These calculated values have been blurred a little, so none is exact

approximate HSE06 run on baddeleyite-type HfO2, hydrogen–lanthanum defect pair (H_i–La_Hf) finished: pair binding energy (energy cost of separating the pair) for (La_Hf–H_i)^× formed from La_Hf′ + H_i^• = 0.86 eV
approximate HSE06 run on corundum (Al2O3), hafnium–hafnium defect pair (HfAl–HfAl) (remark: some electrons of Hf_Al–Hf_Al(-3) may be the host's own) finished: (2-/3-) CTL below the CBM = 0.48 eV